Estimates, from a fitted model

ML-estimated tensile modulus [gigapascals]:
SrBi2Sb2O7: 57
GaPd7: 142
Mg2.92Hg0.08Sb1.5Bi0.49Te0.01: 38.4
Ti0.65Ta0.099Nb0.011V0.24C: 468
Zr2V2O3N: 246
sodium digermanate (Na2Ge2O5): 77
Ti2AlC0.33N0.67 (P6_3/mmc): 290
Zn3GaN: 114